Estimates for ideal, clean interfaces

surrogate r2SCAN+rVV10 run on TaN(10-11) (P-62m) with a ZrMo2(100) (Fd-3m) overlayer finished: work of separation (WoS) = 4.2 J/m²
surrogate r2SCAN+rVV10 run on AlInAs2(100) (P-4m2) [zincblende (110)] with a CoPt(101) (P4/mmm) overlayer (remark: this method failed a lab check: work of separation) finished: work of separation (WoS) = 2.1 J/m²
surrogate r2SCAN+rVV10 run on HoN(100) (Fm-3m) with a Cu2ZnSnS4(001) (I-4) overlayer finished: work of separation (WoS) = 1.3 J/m²
surrogate r2SCAN+rVV10 run on VNi3(112) (I4/mmm) with a TaRu(101) (P4/mmm) overlayer finished: work of separation (WoS) = 5.1 J/m²
surrogate r2SCAN+rVV10 run on Ir(001) on TiAl-ended Ti3AlC(001) (antiperovskite structure) (remark: this method has passed no lab check, and failed one on pairs that react) finished: interfacial cleavage energy = 5.5 J/m²
surrogate r2SCAN+rVV10 run on Sb(0001) in contact with N-terminated ε-Fe2N-structured Ta2N(11−21) (remark: this method has passed no lab check, and failed one on pairs that react) finished: interfacial cleavage energy = 0.6 J/m²
surrogate r2SCAN+rVV10 run on TiIr3(100) (Pm-3m) with a VNi3(001) (I4/mmm) overlayer finished: work of separation (WoS) = 5.9 J/m²
surrogate r2SCAN+rVV10 run on HoMg(110) (Pm-3m) with a Zn(10-10) (P63/mmc) overlayer finished: work of separation (WoS) = 2.1 J/m²